The following values are all machine-learning estimates of the named functional's results, rather than calculations or measurements. Some random noise has been added.

Q: What is the surrogate HSE06 binding energy Eb (positive means attraction) for neutral defects for the niobium-hydrogen pair (Nb(Ga)–H(i)) in zinc-blende gallium arsenide? A: 1.3 eV.
The surrogate HSE06 functional places the complex binding energy for neutral pair from neutral constituents (positive means attraction) for a defect pair of Fe in an interstitial position and Mn in an interstitial position in rutile (titanium(IV) oxide) at about 0.1 eV.
Method: surrogate HSE06; property: pairing energy (neutral pair from neutral constituents, energy released on pairing); structure: Mg on Al's site next to Nb on Al's site in α-Al2O3 (R-3c); value: about 6.93 eV.
Property: binding energy (positive if they attract) (between neutral defects); system: a H–Au defect pair (H_N–Auᵢ) in hexagonal BN; surrogate HSE06 value: about 4.2 eV.
Surrogate HSE06 puts the pair binding energy (positive if bound) for neutral defects for the Zn<sub>i</sub>-Br<sub>O</sub> complex in hafnon (HfO<sub>4</sub>Si) at -1.25 eV.
Turning to single-layer tungsten disulfide containing Sb on the W sublattice and Ta at a site normally held by W as nearest neighbours (remark: all defects neutral), the surrogate HSE06 defect-pair binding energy amounts to 1.08 eV.
With surrogate HSE06, the pairing energy (positive if bound) for neutral defects for a vacancy of O next to Sb on O's site in HfSiO4 (I41/amd) is about 3.50 eV.
The predicted pairing energy (energy released on pairing) for neutral pair from neutral constituents for the Pd interstitial complexed with O-site Br in α-quartz GeO2 (P3121), using surrogate HSE06, is -0.1 eV.
Within the surrogate HSE06 approximation, the pair binding energy (isolated defects minus complex) for neutral defects for Te on O's site next to interstitial Nb in rutile SnO2 (P42/mnm) takes the value about 0.2 eV.
In the case of the aluminum–chlorine complex (Al_Ga–Cl_N) in gallium(III) nitride, the complex binding energy (neutral pair from neutral constituents, > 0 is attractive) from surrogate HSE06 is about 1.35 eV.
Method: surrogate HSE06; property: binding energy (positive if they attract) (between neutral defects); structure: the Mg(Sc)–Nb(Sc) pair in cubic scandia (Ia-3); value: about 5.4 eV.
For reference, the surrogate HSE06 binding energy (positive if they attract) (between neutral defects) for a complex of interstitial Al and interstitial Ti (Al_{i}–Ti_{i}) in hexagonal La2O3 is about 0.30 eV.
Using surrogate HSE06, we find that the E_bind (positive = bound) for neutral pair from neutral constituents for a vacancy–Pd defect pair (V_P–Pd_In) in zincblende InP is 1.1 eV.
We report the surrogate HSE06 binding energy (positive if they attract) (between neutral defects) for a vacancy of Sc next to Mn on Sc's site in cubic Sc2O3 (Ia-3) as 1.4 eV.
For W on Ga's site next to interstitial W in zinc-blende GaP (F-43m), we find the surrogate HSE06 binding energy (positive = bound) for neutral pair from neutral constituents to be about 1.4 eV.
